Surrogate-model predictions

surrogate r2SCAN+rVV10 predicts that AuZn(110) (Pm-3m)/CaTiO3(100) (Pnma) (remark: this method failed a lab check: work of separation) has a W_sep of 1.06 J/m².
surrogate r2SCAN+rVV10 gives CaHI(001) (P4/nmm)/AgIn5Se8(001) (P-42m) a W_sep of 0.3 J/m².
surrogate r2SCAN+rVV10 gives TaNi2(112) (I4/mmm)/CaS(100) (Fm-3m) (remark: this method failed a lab check: work of separation) a W_sep of 1.28 J/m².
surrogate r2SCAN+rVV10 predicts that LaS(100) (Fm-3m)/As2S3(010) (P2_1/c) (remark: this method failed a lab check: work of separation) has a W_sep of 1.24 J/m².
surrogate r2SCAN+rVV10 predicts that LaMg2(111) (Fd-3m)/Sn(110) (I4_1/amd) has a W_sep of 2.36 J/m².
surrogate r2SCAN+rVV10 predicts that Fm-3m HfC(100) on P42/mnm MnF2(100) (remark: this method failed a lab check: work of separation) has a W_sep of 1.34 J/m².
surrogate r2SCAN+rVV10 predicts that MgAu(111) (Pm-3m)/La2O3(01-11) (P-3m1) (remark: this method failed a lab check: work of separation) has a W_sep of 1.12 J/m².
surrogate r2SCAN+rVV10 gives R3m NiS(11-20) on I4/mmm NbGa3(101) a W_sep of 1.74 J/m².
surrogate r2SCAN+rVV10 predicts that Y2C(10-14) (R-3m)/Mo(110) (Im-3m) has a W_sep of 2.86 J/m².
surrogate r2SCAN+rVV10 gives Nb5Ge3(110) (I4/mcm)/Pb(100) (Fm-3m) a W_sep of 2.09 J/m².
surrogate r2SCAN+rVV10 predicts that NbPd3(001) (I4/mmm)/HgCdTe2(100) (P-4m2) [zincblende (110)] (remark: this method failed a lab check: work of separation) has a W_sep of 2.14 J/m².
surrogate r2SCAN+rVV10 predicts that Al(100) (Fm-3m)/Ru(10-10) (P6_3/mmc) has a W_sep of 4.74 J/m².